Estimated by a model fitted to DFT

Calculations on W on interstitial sites with charge 0 in Al2O3 (space group R-3c) (corundum) with ML-predicted HSE06 yield a hopping barrier for long-range diffusion of 2.59 eV. Calculations on P on interstitial sites in the 0 charge state in 4H-SiC with ML-predicted r2SCAN yield a kinetic barrier to long-range diffusion of 1.61 eV. With ML-predicted r2SCAN, we obtain for migration of interstitial Ni in TiO2 (space group I41/amd) (anatase, charge +3) a rate-limiting migration barrier of 0.83 eV. With surrogate r2SCAN, we obtain for As_Sc with a neighbouring V_Sc, q = -1 in Sc2O3 (bixbyite) a kinetic barrier to long-range diffusion of 2.59 eV.